Estimates, from a fitted model

Columns: ML-estimated band-gap energy [electron volts]; ML-estimated formation enthalpy [eV/atom]; ML-estimated Debye temperature [kelvin]; ML-estimated volume per atom [Å³]; ML-estimated thermal conductivity [W/(m K)]
RbBiGe<sub>0.97</sub>Si<sub>0.03</sub>Se<sub>4</sub> | 1.45 -0.61 150 31 0.49
Ba<sub>0.35</sub>Eu<sub>0.001</sub>Cl<sub>1.649</sub>I | 2.31 -1.14 120 35 0.59
BaP<sub>2</sub>Si | 1.85 -0.88 300 25 4.0
Dy<sub>3</sub>In<sub>4</sub>K<sub>3</sub>S<sub>12</sub> | 2.69 -1.50 210 26 1.4
K2SiAs2 | 1.57 -0.54 200 29 1.7
Ag6PS5I [F-43m] | 1.97 -0.24 160 22 0.23
Sr3Sb2S8 | 2.12 -1.26 240 25 1.1
Cd3CuSiS6 | 2.41 -0.71 250 22 1.2
La2Nd2Cs2O7 | 4.59 -3.20 280 19.4 1.0
Cs<sub>2</sub>O<sub>8</sub>PbV<sub>2</sub> | 2.50 -2.12 230 18.3 1.2
CsLi<sub>5</sub>S<sub>3</sub> [P4<sub>2</sub>/mnm, no. 136] | 4.10 -1.48 370 19.6 2.5
In<sub>2</sub>Na<sub>2</sub>O<sub>6</sub>Si [Cc, no. 9] | 3.90 -2.27 410 13.2 3.2
Al<sub>2</sub>PbS<sub>4</sub> | 2.81 -1.10 250 23 1.3
Nd0.06Dy0.94AlO3 | 7.25 -3.75 600 10.4 5.2
BC<sub>0.05</sub>N<sub>0.95</sub> | 5.64 -1.28 1400 7.8 140
BaO<sub>6</sub>Sr<sub>5</sub> | 5.04 -3.02 390 17.7 2.9
Rb<sub>3</sub>VTe<sub>0.32</sub>Se<sub>3.68</sub> | 1.66 -1.16 140 35 0.58
In<sub>0.53</sub>Al<sub>0.47</sub>As | 1.50 -0.43 300 25 7.3
BaB2Ge2O8 | 5.28 -2.54 460 12.4 3.4
CrSi<sub>0.98</sub>Ge<sub>0.02</sub>Te<sub>3</sub> | 0.40 -0.31 230 27 1.1
Cl<sub>6</sub>HfHg<sub>3</sub>Te<sub>2</sub> | 2.75 -1.06 130 29 0.38
CrF<sub>6</sub>Fe | 3.15 -2.77 410 12.4 4.0
As<sub>1.8</sub>N<sub>0.2</sub>S<sub>3</sub> | 2.34 -0.13 200 24 1.5
NaBr<sub>0.4</sub>I<sub>0.6</sub> [P6<sub>3</sub>mc, no. 186] | 5.45 -1.62 170 32 1.1
Li<sub>7</sub>Nb<sub>0.6</sub>P<sub>0.4</sub>N<sub>4</sub> | 3.28 -0.87 680 9.7 3.6
CuIn<sub>0.79</sub>Al<sub>0.21</sub>S<sub>2</sub> | 1.71 -0.69 290 21 2.7
CaMgNiN2 | 1.14 -0.73 460 13.5 6.5
PbSe<sub>0.1</sub>S<sub>0.9</sub> | 0.45 -0.49 190 26 1.3
PRhS | 1.38 -0.85 500 15.0 21
Pb0.9Ba0.1TiO3 | 3.61 -2.60 320 12.9 2.2
KN<sub>4</sub>O<sub>12</sub>PdTl | 2.52 -0.59 210 14.7 1.1
Ba<sub>3</sub>O<sub>15</sub>Se<sub>5</sub>Ti | 3.75 -1.97 280 16.1 1.2